Properties predicted by machine learning for materials that may not exist

With ML-r2SCAN+rVV10, we obtain for bilayer Zr5Ti2Se4 (remark: this method failed a lab check) a separation energy per unit area of 0.464 J/m². With ML-r2SCAN+rVV10, we obtain for a bilayer of V2PdSe6 (remark: this method failed a lab check) a separation energy per unit area of 0.378 J/m².